Surrogate-model predictions

Within ML-r2SCAN+rVV10, a Co(110) (Fm-3m)/LaSeF(10-10) (P63/mmc) stack (remark: this method failed a lab check: work of separation) is found to have a W_sep of 0.5 J/m².
Within ML-r2SCAN+rVV10, the Ni(001)–W2C(111) interface (remark: this method has passed no lab check, and failed one on pairs that react) is found to have a W_sep of 4.2 J/m².
Within ML-r2SCAN+rVV10, a ScSb(100) (Fm-3m)/NiAs(10-10) (P63/mmc) stack is found to have a W_sep of 1 J/m².
a FeGa3(101) (P42/mnm)/YNiBi(110) (F-43m) stack was studied in ML-r2SCAN+rVV10, where its W_sep equals 2.3 J/m².
Within ML-r2SCAN+rVV10, an Y2C3(100) (I-43d)/ZnTe(100) (F-43m) stack (remark: this method failed a lab check: work of separation) is found to have a W_sep of 1.6 J/m².
Pnnm Pd2B(101) on P-6m2 WN(0001) was studied in ML-r2SCAN+rVV10, where its W_sep equals 5 J/m².
Within ML-r2SCAN+rVV10, a Sm2O2S(0001) (P-3m1)/Rb2PtCl6(111) (Fm-3m) stack is found to have a W_sep of 0.6 J/m².
an Ag2ZnSnS4(110) (I-42m)/ZrS2(0001) (P-3m1) stack was studied in ML-r2SCAN+rVV10, where its W_sep equals 0.3 J/m².
Within ML-r2SCAN+rVV10, Be(0001) on Mo-ended Mo2B(001) (CuAl2 structure) (remark: this method has passed no lab check, and failed one on pairs that react) is found to have a W_sep of 4.6 J/m².
P6/mmm MgB2(10-10) on P3121 BaZnO2(10-10) was studied in ML-r2SCAN+rVV10 (remark: this method failed a lab check: work of separation), where its W_sep equals 3.2 J/m².
Fd-3m Ca2Ta2O7(110) on Pnma SrSnO3(001) was studied in ML-r2SCAN+rVV10, where its W_sep equals 1.1 J/m².
Within ML-r2SCAN+rVV10, Fm-3m TiC(100) on C2/m Nb6C5(021) is found to have a W_sep of 2.2 J/m².
a Ni(111) (Fm-3m)/CuInSe2(103) (I-42d) stack was studied in ML-r2SCAN+rVV10 (remark: this method failed a lab check: work of separation), where its W_sep equals 2.1 J/m².
a Pt2Si(100) (I4/mmm)/Ti2InN(0001) (P63/mmc) stack was studied in ML-r2SCAN+rVV10, where its W_sep equals 4.6 J/m².
Within ML-r2SCAN+rVV10, the Hf(0001)–N-ended Ta2N(0001) interface (remark: this method has passed no lab check, and failed one on pairs that react) is found to have a W_sep of 5.4 J/m².
P21/c Bi2O3(010) on Pbcn BiVO4(010) was studied in ML-r2SCAN+rVV10, where its W_sep equals 0.5 J/m².
Within ML-r2SCAN+rVV10, P4/mmm NbIr(100) on Immm CsS(011) (remark: this method failed a lab check: work of separation) is found to have a W_sep of 1.6 J/m².
Within ML-r2SCAN+rVV10, a ZrW2(110) (Fd-3m)/TaIr3(100) (Pm-3m) stack is found to have a W_sep of 5.5 J/m².
Within ML-r2SCAN+rVV10, P63/mmc Lu(10-11) on C2/c LaNbO4(110) (remark: this method failed a lab check: work of separation) is found to have a W_sep of 1.8 J/m².
a TiRu(110) (Pm-3m)/LaLuO3(111) (Pnma) stack was studied in ML-r2SCAN+rVV10 (remark: this method failed a lab check: work of separation), where its W_sep equals 1.9 J/m².
a Ti5Se4(100) (I4/m)/CaCrO4(101) (I41/amd) stack was studied in ML-r2SCAN+rVV10 (remark: this method failed a lab check: work of separation), where its W_sep equals 1 J/m².
Al(111) on Li2O(110) (antifluorite structure) was studied in ML-r2SCAN+rVV10 (remark: this method failed a lab check: a work of adhesion's change between two substrates), where its W_sep equals 1.4 J/m².
Within ML-r2SCAN+rVV10, P4/nmm WO3(001) on Pnma CaTiO3(001) is found to have a W_sep of 0.9 J/m².
Within ML-r2SCAN+rVV10, Pm-3m TbMg(100) on Fd-3m HfW2(111) is found to have a W_sep of 3.7 J/m².
Within ML-r2SCAN+rVV10, a TiSi(001) (Pnma)/Sc2Te3(001) (Fddd) stack (remark: this method failed a lab check: work of separation) is found to have a W_sep of 0.9 J/m².
P6/mmm NbAu2(10-10) on P-3m1 Li2CeP2(0001) was studied in ML-r2SCAN+rVV10 (remark: this method failed a lab check: work of separation), where its W_sep equals 2.3 J/m².
Within ML-r2SCAN+rVV10, an YNi2(111) (Fd-3m)/HfH2(101) (I4/mmm) stack is found to have a W_sep of 2.4 J/m².
Within ML-r2SCAN+rVV10, I4/mmm MoSi2(101) on P4/mmm MnIr(112) is found to have a W_sep of 4 J/m².
Within ML-r2SCAN+rVV10, an Au(100) (Fm-3m)/Pd7Se4(010) (P21212) stack is found to have a W_sep of 2.1 J/m².
Fm-3m Ag(100) on Pnma PdSi(011) was studied in ML-r2SCAN+rVV10, where its W_sep equals 2.1 J/m².
a FePt(001) (P4/mmm)/Cu3Au(111) (Pm-3m) stack was studied in ML-r2SCAN+rVV10, where its W_sep equals 3.4 J/m².
a TaN(10-11) (P-6m2)/NdSe(100) (Fm-3m) stack was studied in ML-r2SCAN+rVV10, where its W_sep equals 2.1 J/m².